Predictions of a model fitted to DFT for materials that may not exist (not first-principles results):

Task: estimate the ML-r2SCAN result for ZnV₂S₆ [#217] (remark: without LO-TO splitting).
Answer: maximum zone-center phonon frequency (no LO-TO splitting) 472 1/cm

Task: estimate the ML-r2SCAN+rVV10 with HSE06 band edges result for the delafossite PtCoO₂(0001)/rhombohedral ScBO₃(10-14) interface (remark: this method failed a lab check).
Answer: electron injection barrier 2.5 eV